Surrogate-model predictions

estimated r²SCAN+rVV10 run on Co(10-11) (P6_3/mmc) deposited on Ba2CaWO6(101) (I4/m) (remark: this method failed a lab check: work of separation) finished: work per unit area to separate the interface into two free surfaces = 0.6 J/m²
estimated r²SCAN+rVV10 run on P63/mmc Ti2InN(0001) on P63/mcm Y5Si3(0001) finished: work per unit area to separate the interface into two free surfaces = 3.1 J/m²
estimated r²SCAN+rVV10 run on V(111) (Im-3m) deposited on TiB2(10-11) (P6/mmm) finished: work per unit area to separate the interface into two free surfaces = 4.6 J/m²
estimated r²SCAN+rVV10 run on P21/m ZrS3(001) on Cmm2 V2MoO8(010) finished: work per unit area to separate the interface into two free surfaces = 0.3 J/m²
estimated r²SCAN+rVV10 run on ZrB2(11-20) (P6/mmm) deposited on TiO2(112) (I4_1/amd) (remark: this method failed a lab check: work of separation) finished: work per unit area to separate the interface into two free surfaces = 1.7 J/m²
estimated r²SCAN+rVV10 run on Pd(100) (Fm-3m) deposited on HoS(100) (Fm-3m) finished: work per unit area to separate the interface into two free surfaces = 2.9 J/m²
estimated r²SCAN+rVV10 run on Li2PdO2(011) (Immm) deposited on KErTe2(10-14) (R-3m) finished: work per unit area to separate the interface into two free surfaces = 0.7 J/m²
estimated r²SCAN+rVV10 run on TaNi3(010) (Pmmn) deposited on ZrO2(110) (P2_1/c) (remark: this method failed a lab check: work of separation) finished: work per unit area to separate the interface into two free surfaces = 2.2 J/m²
estimated r²SCAN+rVV10 run on Pm-3m ZrRu(100) on P63/mmc Os(0001) finished: work per unit area to separate the interface into two free surfaces = 4.8 J/m²
estimated r²SCAN+rVV10 run on Mo-terminated Mo3Si(001) with a Ga(010) overlayer (remark: this method has passed no lab check, and failed one on pairs that react) finished: reversible work per unit area to separate the interface into two free surfaces = 3.6 J/m²
estimated r²SCAN+rVV10 run on Ag(100) (Fm-3m) deposited on C(0001) (P6_3/mmc) finished: work per unit area to separate the interface into two free surfaces = 0.5 J/m²
estimated r²SCAN+rVV10 run on Mo2C(111) (Pbcn) deposited on Ta(110) (Im-3m) finished: work per unit area to separate the interface into two free surfaces = 4.6 J/m²
estimated r²SCAN+rVV10 run on PdTe(10-10) (P6_3/mmc) deposited on WSi2(001) (I4/mmm) finished: work per unit area to separate the interface into two free surfaces = 1.3 J/m²
estimated r²SCAN+rVV10 run on Cu(111) (Fm-3m) deposited on Hf(0001) (P6_3/mmc) finished: work per unit area to separate the interface into two free surfaces = 4.1 J/m²
estimated r²SCAN+rVV10 run on RhTe(10-11) (P6_3/mmc) deposited on Bi(01-15) (R-3m) finished: work per unit area to separate the interface into two free surfaces = 1.3 J/m²
estimated r²SCAN+rVV10 run on RuB2(100) (Pmmn) deposited on Cu(110) (Fm-3m) finished: work per unit area to separate the interface into two free surfaces = 3.5 J/m²
estimated r²SCAN+rVV10 run on GeTe(11-20) (R3m) deposited on MgTe2O5(110) (Pbcn) finished: work per unit area to separate the interface into two free surfaces = 0.4 J/m²
estimated r²SCAN+rVV10 run on VRh3(100) (Pm-3m) deposited on ZnGeP2(100) (I-42d) (remark: this method failed a lab check: work of separation) finished: work per unit area to separate the interface into two free surfaces = 3.2 J/m²
estimated r²SCAN+rVV10 run on ScAl3(110) (Pm-3m) deposited on Li2O(111) (Fm-3m) (remark: this method failed a lab check: work of separation) finished: work per unit area to separate the interface into two free surfaces = 0.9 J/m²
estimated r²SCAN+rVV10 run on Y3Ge5(010) (Fdd2) deposited on ScSi(010) (Cmcm) finished: work per unit area to separate the interface into two free surfaces = 1.6 J/m²
estimated r²SCAN+rVV10 run on YPt3(110) (Pm-3m) deposited on BiOBr(001) (P4/nmm) (remark: this method failed a lab check: work of separation) finished: work per unit area to separate the interface into two free surfaces = 0.9 J/m²
estimated r²SCAN+rVV10 run on TiAl(101) (P4/mmm) deposited on RbPrSe2(0001) (R-3m) (remark: this method failed a lab check: work of separation) finished: work per unit area to separate the interface into two free surfaces = 0.4 J/m²
estimated r²SCAN+rVV10 run on P213 RhSi(110) on Fm-3m NdTe(100) finished: work per unit area to separate the interface into two free surfaces = 1.7 J/m²
estimated r²SCAN+rVV10 run on CoSi(100) (P2_13) deposited on Ti2GaN(0001) (P6_3/mmc) finished: work per unit area to separate the interface into two free surfaces = 4.7 J/m²
estimated r²SCAN+rVV10 run on MoB(001) (I4_1/amd) deposited on NaRhO2(10-14) (R-3m) (remark: this method failed a lab check: work of separation) finished: work per unit area to separate the interface into two free surfaces = 2.7 J/m²
estimated r²SCAN+rVV10 run on Hf3Ge2(110) (P4/mbm) deposited on Ta5Si3(110) (I4/mcm) finished: work per unit area to separate the interface into two free surfaces = 4.4 J/m²
estimated r²SCAN+rVV10 run on P6/mmm TaB2(10-12) on Pmmn CuTe(001) finished: work per unit area to separate the interface into two free surfaces = 1.5 J/m²
estimated r²SCAN+rVV10 run on Ca2ZnN2(110) (I4/mmm) deposited on CaZnF4(101) (I4_1/a) finished: work per unit area to separate the interface into two free surfaces = 1.9 J/m²
estimated r²SCAN+rVV10 run on TmIn3(110) (Pm-3m) deposited on CaTe(100) (Fm-3m) (remark: this method failed a lab check: work of separation) finished: work per unit area to separate the interface into two free surfaces = 0.7 J/m²
estimated r²SCAN+rVV10 run on ScSi(010) (Cmcm) deposited on CuGaS2(110) (I-42d) (remark: this method failed a lab check: work of separation) finished: work per unit area to separate the interface into two free surfaces = 1.6 J/m²
estimated r²SCAN+rVV10 run on Pm-3m LaMg(110) on Ia-3 Pr2O3(110) (remark: this method failed a lab check: work of separation) finished: work per unit area to separate the interface into two free surfaces = 1.5 J/m²
estimated r²SCAN+rVV10 run on Ag(111) (Fm-3m) deposited on SbI3(01-12) (R-3) (remark: this method failed a lab check: work of separation) finished: work per unit area to separate the interface into two free surfaces = 0.7 J/m²